Properties predicted by machine learning for materials that may not exist (not calculations)

We ran ML-r2SCAN on the (11-1) monoclinic Cd3Hg2Ge5P10 surface (C2) and found that its meta-GGA (r2SCAN) adsorption energy for *H is -0.33 eV.